Surrogate-model predictions for known or invented materials (not simulated directly).

According to ML-RPBE, the (11$\bar{2}$0) facet of rhombohedral Fe$_4$CoAg$_2$ intermetallic in R$\bar{3}$m, No. 166 has a RPBE adsorption energy of H of -0.41 eV.

According to an ML model of the study of adsorption in HSE06 (starting from r2SCAN+rVV10's structures), the (111) facet of fcc Ga has a HSE06 adsorption energy of CO of -0.11 eV.

At the ML-RPBE level, a (101̄0) slab of BaNiO₃ in P6₃/mmc shows a RPBE adsorption energy of H of -0.91 eV.

According to ML-RPBE, the (20$\bar{2}$1) facet of hexagonal Y$_3$RhAl$_3$Sn$_2$ intermetallic in P$\bar{6}$2m, No. 189 has a RPBE adsorption energy of N of -1.24 eV.

At the ML-RPBE level, the (023) facet of orthorhombic samarium platinum boride (SmPtB$_3$) in Cmcm, No. 63 shows an E$_{ads}$ of OH (RPBE) of -1.26 eV.

At the ML model of the study of adsorption in HSE06+D4 (starting from r2SCAN's structures) level, the (011) facet of triclinic scandium aluminum gallium nitride (ScAlGa$_2$N$_4$) in P$\bar{1}$, No. 2 shows an O adsorption energy (HSE06+D4) of 1.26 eV.

At the ML-RPBE level, the (201) facet of orthorhombic tantalum titanium nitride (Ta$_3$TiN$_4$) in Cmmm, No. 65 shows an E$_{ads}$ of CO (RPBE) of -1.10 eV.

At the ML-BEEF-vdW, on RPBE's structures level, the (101) facet of orthorhombic MoRu intermetallic in Pnma, No. 62 shows an energy of adsorption E$_{ad}$ of oxygen at the BEEF-vdW level of -1.40 eV.

At the ML model of the study of adsorption in HSE06 (starting from r2SCAN's structures) level, the (010) facet of orthorhombic cerium silicide (CeSi$_5$) in Immm, No. 71 shows a HSE06-calculated sulfur adsorption energy ΔE_S of -1.54 eV.

According to an ML model of the study of adsorption in HSE06+D4 (starting from r2SCAN+rVV10's structures), the (22$\bar{1}$) facet of triclinic RbCs$_3$H$_4$Se$_4$ in P1, No. 1 has an E$_{ads}$ of CO (HSE06+D4) of -0.32 eV.

At the ML-BEEF-vdW, on RPBE's structures level, the (10$\bar{1}$1) facet of hexagonal Rh$_6$SrSi$_3$As in P$\bar{6}$m2, No. 187 shows a CO adsorption energy (BEEF-vdW) of -2.26 eV.

According to ML-DFT-r2SCAN, the (0001) facet of trigonal manganese aluminum nitride (MnAl$_3$N$_4$) in P3m1, No. 156 has an E$_{ad}$ of H using r²SCAN of -1.01 eV.

At the ML-RPBE level, the (011) facet of orthorhombic yttrium zinc germanide (Y$_2$Zn$_3$Ge) in Pmc2$_1$, No. 26 shows an E$_{ads}$ of CH$_3$ (RPBE) of 0.35 eV.

At the ML-DFT-r2SCAN level, the (041) surface of V2W3Cr in Cmmm shows an E$_{ad}$ of H using r²SCAN of -0.99 eV.

According to ML-DFT-r2SCAN, the (100) facet of tetragonal PSe$_4$ in P4/mcc, No. 124 has an E$_{ad}$ of O using r²SCAN of 1.69 eV.

At the ML-RPBE level, the (0001) facet of trigonal VPt$_3$Nb$_3$Te$_6$S$_8$ in P$\bar{3}$, No. 147 shows an E$_{ads}$ of CH$_3$ (RPBE) of 0.80 eV.

At the ML model of the study of adsorption in HSE06+D4 (starting from r2SCAN's structures) level, the (11$\bar{2}$0) facet of rhombohedral BaPdZn$_2$ intermetallic in R3m, No. 160 shows an E$_{ads}$ of OH (HSE06+D4) of -1.60 eV.

At the ML-RPBE level, the (112) facet of orthorhombic ZrTi$_2$Mn intermetallic in Immm, No. 71 shows an E$_{ads}$ of OH (RPBE) of -2.05 eV.

At the ML model of the study of adsorption in HSE06 (starting from r2SCAN+rVV10's structures) level, the (0001) facet of hexagonal Hf$_3$KSi$_6$N$_{12}$ in P$\bar{6}$2m, No. 189 shows a HSE06-calculated hydrogen adsorption energy ΔE_H of 0.07 eV.

According to an ML model of the study of adsorption in HSE06+D4 (starting from r2SCAN's structures), the (001) facet of triclinic strontium vanadium oxide (Sr$_2$V$_2$O$_7$) in P$\bar{1}$, No. 2 has an E$_{ads}$ of OH (HSE06+D4) of 2.14 eV.

At the ML model of the study of adsorption in HSE06 (starting from r2SCAN+rVV10's structures) level, the (110) facet of tetragonal BeSiAs$_2$ in I$\bar{4}$2d, No. 122 shows a HSE06-calculated carbon adsorption energy ΔE_C of 3.73 eV.

At the ML model of the study of adsorption in HSE06 (starting from r2SCAN's structures) level, the (001) facet of monoclinic Pd$_{12}$Cu$_3$Co$_6$Ti$_2$Th in P2$_1$/c, No. 14 shows a HSE06 adsorption energy of H$_2$O of -0.64 eV.

According to ML-RPBE, the (11$\bar{1}$) facet of triclinic Hf$_6$Zr$_9$Ga$_{12}$Ge$_8$Rh$_{10}$ in P1, No. 1 has a RPBE adsorption energy of H of -0.75 eV.

At the ML-DFT-r2SCAN level, the (01$\bar{1}$2) facet of rhombohedral Sc$_2$NiRu$_3$ intermetallic in R$\bar{3}$m, No. 166 shows an E$_{ad}$ of F using r²SCAN of -2.46 eV.